# Predictions of a model fitted to DFT for real and hypothetical materials (not calculations)

ML-r2SCAN+rVV10 predicts that a film of osmium(0001) on carbon(0001) (graphite structure) (remark: this method failed a lab check) has an ideal work of separation (W_sep) of 0.62 J m⁻².
ML-r2SCAN+rVV10 predicts that Tl(0001) on NaCl(001) (rock salt structure) (remark: this method failed a lab check) has an ideal work of separation (W_sep) of 0.26 J m⁻².
ML-r2SCAN+rVV10 gives a film of strontium(111) on calcium zirconate (001) (orthorhombic perovskite type) (remark: this method failed a lab check) an ideal work of separation (W_sep) of 0.93 J m⁻².
ML-r2SCAN+rVV10 gives a film of titanium aluminide (101) on titanium nitride (110) (rock salt type) (remark: this method failed a lab check) an ideal work of separation (W_sep) of 3.46 J m⁻².
ML-r2SCAN+rVV10 gives Pt(111) on Ta2B(101) (CuAl2 structure) (remark: this method failed a lab check) an ideal work of separation (W_sep) of 5.40 J m⁻².
ML-r2SCAN+rVV10 predicts that Bi(0001) on V-ended VB2(0001) (aluminium diboride structure) (remark: this method failed a lab check) has an ideal work of separation (W_sep) of 1.91 J m⁻².
ML-r2SCAN+rVV10 gives a film of cadmium(0001) on palladium silicide (11−21) (Fe2P type) (remark: this method failed a lab check) an ideal work of separation (W_sep) of 1.76 J m⁻².
ML-r2SCAN+rVV10 predicts that a film of indium(101) on Al-ended Ti2AlC(0001) (211 MAX type) (remark: this method failed a lab check) has an ideal work of separation (W_sep) of 1.49 J m⁻².